Machine-learning estimates

formula & functional & remark & n-type barrier height [eV] \\
\hline
samarium (0001) (P6$_{3}$/mmc) on gallium nitride (10$\bar{1}$0) (P6$_{3}$mc) & ML-r2SCAN+rVV10 with HSE06 band edges & this method failed a lab check; 4f levels left out & 0.90 \\
Ta$_{2}$Ni (110) (I4/mcm) on Ag$_{2}$SiS$_{3}$ (001) (P2$_{1}$/c) & ML-r2SCAN+rVV10 with HSE06 band edges & this method failed a lab check & 0.96 \\
P63/mmc Ti(0001) on I-42d ZnSiAs2(110) & ML-r2SCAN+rVV10 with HSE06 band edges & this method failed a lab check & 0.83 \\
rhodium (111) (Fm$\bar{3}$m) on yttrium platinum antimonide (110) (F$\bar{4}$3m) & ML-r2SCAN+rVV10 with HSE06 band edges & this method failed a lab check & 0.68 \\
tantalum disilicide (10$\bar{1}$0) (P6$_{4}$22) on cadmium selenide (100) (F$\bar{4}$3m) & ML-r2SCAN+rVV10 with HSE06 band edges & this method failed a lab check & 0.09 \\
Pm-3m TmAu(100) on I4/m Ba2CaWO6(101) & ML-r2SCAN+rVV10 with HSE06 band edges & this method failed a lab check; 4f levels left out & 0.14 \\
molybdenum (110) (Im$\bar{3}$m) on calcium sulfide (100) (Fm$\bar{3}$m) & ML-r2SCAN+rVV10 with HSE06 band edges & this method failed a lab check & 0.39 \\
P63/mcm Sc5Si3(0001) on P42/mnm MgF2(110) & ML-r2SCAN+rVV10 with HSE06 band edges & this method failed a lab check & 1.71 \\
VNi$_{3}$ (112) (I4/mmm) on calcium oxide (100) (Fm$\bar{3}$m) & ML-r2SCAN+rVV10 with HSE06 band edges & this method failed a lab check & 1.73 \\
pentatitanium trisilicide (10$\bar{1}$0) (P6$_{3}$/mcm) on mercuric fluoride (100) (Fm$\bar{3}$m) & ML-r2SCAN+rVV10 with HSE06 band edges & this method failed a lab check & -0.12 \\
Fm-3m Ac(100) on I-42d CuAlTe2(001) & ML-r2SCAN+rVV10 with HSE06 band edges & this method failed a lab check & 1.18 \\
copper diselenide (101) (Pnnm) on potassium auride oxide (110) (Pm$\bar{3}$m) & ML-r2SCAN+rVV10 with HSE06 band edges & this method failed a lab check & 0.94 \\
tantalum (110) (Im$\bar{3}$m) on BeO$_{2}$H$_{2}$ (001) (P2$_{1}$2$_{1}$2$_{1}$) & ML-r2SCAN+rVV10 with HSE06 band edges & this method failed a lab check & 2.36 \\
P6/mmm LaZn5(10-10) on Pnma CaZrO3(010) & ML-r2SCAN+rVV10 with HSE06 band edges & this method failed a lab check & 1.30 \\
Fm-3m Ag(100) on Pnma Zr3N4(100) & ML-r2SCAN+rVV10 with HSE06 band edges & this method failed a lab check & 0.26 \\
Pd$_{2}$B (010) (Pnnm) on barium oxide (100) (Fm$\bar{3}$m) & ML-r2SCAN+rVV10 with HSE06 band edges & this method failed a lab check & 1.46 \\
yttrium disilicide (001) (I4$_{1}$/amd) on magnesium metavanadate (001) (C2/m) & ML-r2SCAN+rVV10 with HSE06 band edges & this method failed a lab check & 0.55 \\
titanium (10$\bar{1}$0) (P6$_{3}$/mmc) on cobalt aluminate (110) (Fd$\bar{3}$m), lattice match 2 & ML-r2SCAN+rVV10 with HSE06 band edges & this method failed a lab check & 2.38 \\
chromium aluminum carbide (0001) (P6$_{3}$/mmc) on AgLaOS (102) (P4/nmm) & ML-r2SCAN+rVV10 with HSE06 band edges & this method failed a lab check & 0.45 \\
silver (100) (Fm$\bar{3}$m) on niobium iron antimonide (100) (F$\bar{4}$3m) & ML-r2SCAN+rVV10 with HSE06 band edges & this method failed a lab check & 0.51 \\
I4/mcm CuAl2(211) on F-43m ZrCoBi(110) & ML-r2SCAN+rVV10 with HSE06 band edges & this method failed a lab check & 0.42 \\
R-3m Bi(01-12) on F-43m GaSb(110) & ML-r2SCAN+rVV10 with HSE06 band edges & this method failed a lab check & 0.62 \\
Pm-3m Fe4N(100) on P41212 MgAs4(100) & ML-r2SCAN+rVV10 with HSE06 band edges & this method failed a lab check & 0.93 \\
Nb$_{4}$N$_{5}$ (100) (I4/m) on InGaP$_{2}$ (100) (P$\bar{4}$m2) [zincblende (110)] & ML-r2SCAN+rVV10 with HSE06 band edges & this method failed a lab check & 0.97 \\
gold (111) (Fm$\bar{3}$m) on yttrium dititanate (110) (Fd$\bar{3}$m), lattice match 2 & ML-r2SCAN+rVV10 with HSE06 band edges & this method failed a lab check & 1.55 \\
ScRh$_{3}$ (111) (Pm$\bar{3}$m) on beryllium oxide (10$\bar{1}$0) (P6$_{3}$mc) & ML-r2SCAN+rVV10 with HSE06 band edges & this method failed a lab check & 5.08 \\
Zr$_{5}$Te$_{4}$ (100) (I4/m) on CaNb$_{2}$O$_{4}$ (010) (Pbcm) & ML-r2SCAN+rVV10 with HSE06 band edges & this method failed a lab check & 2.02 \\
FeAl$_{6}$ (100) (Cmcm) on boron phosphide (100) (F$\bar{4}$3m) & ML-r2SCAN+rVV10 with HSE06 band edges & this method failed a lab check & 1.17 \\
copper (110) (Fm$\bar{3}$m) on cadmium sulfide (0001)A (P6$_{3}$mc), lattice match 3 & ML-r2SCAN+rVV10 with HSE06 band edges & this method failed a lab check & 0.42 \\
tantalum (100) (Im$\bar{3}$m) on Ba$_{3}$P$_{14}$ (011) (P2$_{1}$/c) & ML-r2SCAN+rVV10 with HSE06 band edges & this method failed a lab check & 1.15 \\
neodymium monosulfide (100) (Fm$\bar{3}$m) on carbon (111) (Fd$\bar{3}$m) & ML-r2SCAN+rVV10 with HSE06 band edges & this method failed a lab check; 4f levels left out & 4.10 \\
tantalum diboride (10$\bar{1}$1) (P6/mmm) on Sb$_{2}$TeSe$_{2}$ (0001) (R3m) & ML-r2SCAN+rVV10 with HSE06 band edges & this method failed a lab check & -0.28 \\